Formula	Symmetry	Case	Theory	Remark	Result
BeMgSSe	P-1	(1 0 1) surface	ML-r2SCAN+rVV10	-	surface energy 0.59 J/m2
CaI₂·6H₂O	P321	-	ML-r2SCAN+rVV10	without LO-TO splitting	highest zone-center phonon 3748 cm-1
BaPtSn2	R-3m	-	ML-r2SCAN meta-GGA	-	formation energy -0.77 eV/atom
Pd(001) on ZnF2(110) (rutile structure)	-	-	ML-r2SCAN+rVV10 with HSE06 band edges	-	electron barrier 1.85 eV
AsBa₂Cu	Fm-3m	-	ML-r2SCAN+rVV10	-	bulk modulus 36.8 GPa
Sc(OH)3	R-3	-	ML-r2SCAN meta-GGA	-	bulk modulus 57 GPa
BiCoO₆S	P-31c	(10-12) surface, from the bulk band edges	ML-r2SCAN+U	-	ionization potential 6.99 eV
melt-quenched amorphous 60.1SiO₂-23.8Y₂O₃-9.1Ta₂O₅-7Al₂O₃ (mol%)	-	-	ML-HSE06 hybrid DFT	a learned potential made the glass	predicted gap with tail states 5.37 eV
BiCr₂O₈Tl	P-3	-	ML-PBE0	-	predicted band gap 3.96 eV
La₂SiO₅(10-1) grown on InSe(0001) [P6₃/mmc]	-	-	ML-r2SCAN+rVV10 with HSE06 band edges	-	valence offset (film less substrate) -1.20 eV
As₂CaNi₂	I4/mmm	-	ML-r2SCAN meta-GGA	-	resistivity at 300 K 25.0 μΩ cm
Sb(0001)/Na₂O(111) stack	-	-	ML-r2SCAN+rVV10 with HSE06 band edges	-	electron barrier 2.65 eV
amorphous Cu73Ti15Hf12 oxide	-	-	ML-r2SCAN meta-GGA	a learned potential made the glass	static dielectric constant 17.2
SnO monolayer contacted by Td-MoTe₂	-	-	ML-r2SCAN+rVV10 with HSE06 band edges	this method failed a lab check	electron barrier 2.51 eV
Ti6MnGa3	C2/c	(100) surface	ML-r2SCAN meta-GGA	-	work function 4.00 eV
melt-quenched amorphous As₃₉Ge₁₇Se₄₄	-	-	ML-r2SCAN with HSE06's shift	a learned potential made the glass; this method failed a lab check	predicted Tauc gap 1.31 eV